ML estimates for possibly hypothetical materials (not simulated directly)

We ran ML-r2SCAN+rVV10 with HSE06 band edges on RuAl(110) deposited on LaP(100) (remark: this method failed a lab check) and found that its n-SBH is -0.4 eV.
We ran ML-r2SCAN+rVV10 with HSE06 band edges on Fm-3m HoAs(100) on P42/mnm ZnF2(110) (remark: this method failed a lab check; 4f levels left out) and found that its n-SBH is 0.8 eV.
We ran ML-r2SCAN+rVV10 with HSE06 band edges on Rh(110) deposited on AgScO<sub>2</sub>(01-12) (remark: this method failed a lab check) and found that its n-SBH is 1.5 eV.
When Ti<sub>5</sub>Al<sub>2</sub>C<sub>3</sub>(0001) deposited on SnO<sub>2</sub>(100) is calculated with ML-r2SCAN+rVV10 with HSE06 band edges (remark: this method failed a lab check), the n-SBH is -0.6 eV.
We ran ML-r2SCAN+rVV10 with HSE06 band edges on Co<sub>2</sub>AlSi<sub>2</sub>(0001) deposited on CaS(100) (remark: this method failed a lab check) and found that its n-SBH is 1.3 eV.
We ran ML-r2SCAN+rVV10 with HSE06 band edges on Ti(10-11) deposited on Rb<sub>2</sub>PtC<sub>2</sub>(10-10) (remark: this method failed a lab check) and found that its n-SBH is 0.4 eV.
We ran ML-r2SCAN+rVV10 with HSE06 band edges on LaRh<sub>2</sub>(111) deposited on InGaAs<sub>2</sub>(100) [zincblende (110)] (remark: this method failed a lab check) and found that its n-SBH is 0.1 eV.
When NiGe(001) deposited on TlBiTe<sub>2</sub>(0001) is calculated with ML-r2SCAN+rVV10 with HSE06 band edges (remark: this method failed a lab check), the n-SBH is -0.4 eV.